Surrogate-model predictions

Formula; Functional; Remark; Work of separation [J/m²]
film of TbAs(100) (Fm-3m) on RuAl(110) (Pm-3m); estimated r²SCAN+rVV10; -; 2.38
film of V2AlC(0001) (P6_3/mmc) on LaAlO3(11-20) (R-3c); estimated r²SCAN+rVV10; this method failed a lab check: work of separation; 2.13
C2/m HgCdO2(100) on P-3m1 Sm2O2S(0001); estimated r²SCAN+rVV10; -; 0.99
film of TbHg(100) (Pm-3m) on Pt(100) (Fm-3m); estimated r²SCAN+rVV10; -; 5.04
film of CaO(100) (Fm-3m) on Sr2Ta2O7(010) (Cmcm); estimated r²SCAN+rVV10; -; 0.73
Ag(001) deposited on Nb-terminated aluminium diboride-type NbB2(0001); estimated r²SCAN+rVV10; this method has passed no lab check, and failed one on pairs that react; 3.22
Pt(111) deposited on N-terminated ε-Fe2N-type Ta2N(−12−11); estimated r²SCAN+rVV10; this method has passed no lab check, and failed one on pairs that react; 4.21
film of NaCl(100) (Fm-3m) on TiO2(112) (I4_1/amd); estimated r²SCAN+rVV10; -; 0.51
film of GaSe(0001) (P-6m2) on ZrS2(0001) (P-3m1); estimated r²SCAN+rVV10; -; 0.3
film of ZrSi2(010) (Cmcm) on Ta2GaC(0001) (P6_3/mmc); estimated r²SCAN+rVV10; -; 5.27
film of Pd(100) (Fm-3m) on SrSe(100) (Fm-3m); estimated r²SCAN+rVV10; this method failed a lab check: work of separation; 1.52
film of Sc2C(0001) (P-3m1) on Ba3MgNb2O9(01-11) (P-3m1); estimated r²SCAN+rVV10; this method failed a lab check: work of separation; 2.52
film of BAs(111)B (F-43m) on MoTe2(0001) (P6_3/mmc); estimated r²SCAN+rVV10; -; 0.44
film of ZnO(0001)B (P6_3mc) on KPrO2(0001) (R-3m); estimated r²SCAN+rVV10; -; 1.12
film of NbRu(110) (P4/mmm) on SmRh(100) (Pm-3m); estimated r²SCAN+rVV10; -; 4.51
R-3 Mo3Te4(10-11) on P21/m TaSe3(001); estimated r²SCAN+rVV10; -; 0.36
film of Sr(0001) (P6_3/mmc) on In(101) (I4/mmm); estimated r²SCAN+rVV10; -; 1.41
P6/mmm ThNi2(0001) on P63/mmc AlTi4N3(0001); estimated r²SCAN+rVV10; -; 5.13
Fd-3m LaPt2(111) on Pnma GdGaO3(110); estimated r²SCAN+rVV10; this method failed a lab check: work of separation; 2.49
film of InSe(0001) (R3m) on LaOF(101) (P4/nmm); estimated r²SCAN+rVV10; -; 0.38
film of Ru(0001) (P6_3/mmc) on CaSO4(100) (Cmcm); estimated r²SCAN+rVV10; this method failed a lab check: work of separation; 0.59
film of ZrPtGe(001) (Pnma) on SrTiO3(100) (Pm-3m); estimated r²SCAN+rVV10; this method failed a lab check: work of separation; 1.59
film of ZrGe(010) (Pnma) on Ta2C(0001) (P-3m1); estimated r²SCAN+rVV10; -; 3.81
Pm-3m HfRu(110) on Pm-3n Mo3Ge(110); estimated r²SCAN+rVV10; -; 4.43